Rough figures, taken from calculations and perturbed at random

{"compound": "diamond", "system": "Te substituting C and migrating via a C vacancy carrying total charge 0", "method": "approximate HSE06", "remark": "r2SCAN's barrier changed by -0.51 eV from the smaller supercell to the larger, so it may not be converged in the cell's size", "activation energy for migration (in all three dimensions) [eV]": 11.07}